Approximate values from a learned model for known or invented materials.

Calculations on Nb₃O₇F (Cmmm, No. 65) with ML-r²SCAN shifted to the HSE06 gap yield a refractive index at 589 nm (along c) of 2.56.
With ML-r²SCAN shifted to the HSE06 gap, we obtain for Sb₂CO₃ (P31c, No. 159) a refractive index at 589 nm (along c) of 2.27.
Calculations on indium fluoride (P4/nmm, No. 129) with ML-r²SCAN+rVV10 shifted to the HSE06 gap yield a refractive index at 589 nm (along c) of 1.45.
Calculations on barium hydride iodide (P4/nmm, No. 129) with ML-r²SCAN shifted to the HSE06 gap yield a refractive index at 589 nm (along c) of 2.10.